Estimates for ideal, clean interfaces

TaN (10-10) (P-6m2) on top of YGe3 (010) was studied in estimated r2SCAN+rVV10, where its interfacial work of separation equals 2.56 J/m².

Ni2B (110) on top of GaAs (111)B was studied in estimated r2SCAN+rVV10 (remark: this method failed a lab check: work of separation), where its interfacial work of separation equals 3.13 J/m².

Co2AlSi2 (11-20) on top of Sc5Si3 (10-10) was studied in estimated r2SCAN+rVV10, where its interfacial work of separation equals 3.41 J/m².

Within estimated r2SCAN+rVV10, Fm-3m Ni(111) on Cmcm TiSi2(001) is found to have an interfacial work of separation of 4.2 J/m².

Nb2AlC (0001) on top of Na3Sb (10-10) was studied in estimated r2SCAN+rVV10 (remark: this method failed a lab check: work of separation), where its interfacial work of separation equals 1.28 J/m².

Within estimated r2SCAN+rVV10, Fe (110) on TeO2 (101) (remark: this method failed a lab check: a work of adhesion's change between two substrates) is found to have an interfacial work of separation of 1.8 J/m².

TmIn3 (100) on top of Ag (100) was studied in estimated r2SCAN+rVV10, where its interfacial work of separation equals 1.96 J/m².

Within estimated r2SCAN+rVV10, PdHg (110) on top of Bi2Ru2O7 (111) is found to have an interfacial work of separation of 1.03 J/m².

P212121 BaGeO3(001) on F-43m GaSb(110) was studied in estimated r2SCAN+rVV10, where its interfacial work of separation equals 0.38 J/m².

HfH2 (101) on top of LiTl (100) was studied in estimated r2SCAN+rVV10, where its interfacial work of separation equals 1.35 J/m².

PbI2 (0001) on top of hexagonal CdS (0001)A was studied in estimated r2SCAN+rVV10, where its interfacial work of separation equals 0.76 J/m².

Within estimated r2SCAN+rVV10, V3B2 (100) on top of Pt2B (0001) is found to have an interfacial work of separation of 4.69 J/m².

Within estimated r2SCAN+rVV10, NbPd3 (112) on top of Co3O4 (111) (remark: this method failed a lab check: work of separation) is found to have an interfacial work of separation of 3.12 J/m².

SrHg (100) on top of NaYS2 (10-14) was studied in estimated r2SCAN+rVV10 (remark: this method failed a lab check: work of separation), where its interfacial work of separation equals 0.94 J/m².

Ta2AlC (0001) on top of ε-GaSe (0001) was studied in estimated r2SCAN+rVV10 (remark: this method failed a lab check: work of separation), where its interfacial work of separation equals 1.51 J/m².

Cr (110) on top of CuFeO2 (01-12) was studied in estimated r2SCAN+rVV10 (remark: this method failed a lab check: work of separation), where its interfacial work of separation equals 2.18 J/m².

Within estimated r2SCAN+rVV10, Fd-3m LaRu2(110) on P-31m Ta2N(10-10) is found to have an interfacial work of separation of 4.23 J/m².

Within estimated r2SCAN+rVV10, IrO2 (110) on top of PdCu3 (100) is found to have an interfacial work of separation of 2.54 J/m².

SrMg2As2 (10-11) on top of PbTe (111) was studied in estimated r2SCAN+rVV10, where its interfacial work of separation equals 0.62 J/m².

Within estimated r2SCAN+rVV10, CuPd (110) on Ni2Si (210) (remark: this method has passed no lab check, and failed one on pairs that react) is found to have an interfacial work of separation of 3.8 J/m².

GaAs (110) on top of Ba2MgWO6 (100) was studied in estimated r2SCAN+rVV10, where its interfacial work of separation equals 0.64 J/m².

Fdd2 PtF4(010) on Fm-3m Rb2O(110) was studied in estimated r2SCAN+rVV10, where its interfacial work of separation equals 2.44 J/m².

Within estimated r2SCAN+rVV10, HoMg (110) on top of Nb (110) is found to have an interfacial work of separation of 2.9 J/m².

Cu (110) on top of SrIn2P2 (0001) was studied in estimated r2SCAN+rVV10 (remark: this method failed a lab check: work of separation), where its interfacial work of separation equals 2.4 J/m².